{"compound": "RhSn₂/GaN(101̄0) interface", "method": "ML-r²SCAN", "interfacial energy [J m⁻²]": 1.63}
{"compound": "Ta₂CeCs₃O₈", "space_group": "P3̄m1", "method": "ML-r²SCAN+U", "conduction-band effective mass [m₀]": 2.37}